Crystal & Theory & Remark & Electron Schottky barrier [eV] \\
\hline
c-BN(001) covered by PdCu$_{3}$ & ML-r²SCAN with HSE06 band edges & this method failed a lab check & 3.6 \\
AlN(000-1) covered by C$_{49}$-TiSi$_{2}$ & ML-r²SCAN with HSE06 band edges & this method failed a lab check & 2.3 \\
diamond(110) covered by NbSi$_{2}$ & ML-r²SCAN with HSE06 band edges & this method failed a lab check & 4.3 \\
GaSb(100) covered by CuTe & ML-r²SCAN with HSE06 band edges & this method failed a lab check & 0.4 \\
Mo3Ge on α-Ga2O3(0001) & ML-r²SCAN with HSE06 band edges & this method failed a lab check & 0.9 \\
GaN(000-1) covered by AuGa & ML-r²SCAN with HSE06 band edges & this method failed a lab check & 1.1 \\
4H-SiC(000-1) covered by LaGe & ML-r²SCAN with HSE06 band edges & this method failed a lab check & 2.2 \\
Si(111) covered by YGa$_{2}$, with segregated F & ML-r²SCAN with HSE06 band edges & this method failed a lab check & 0.3 \\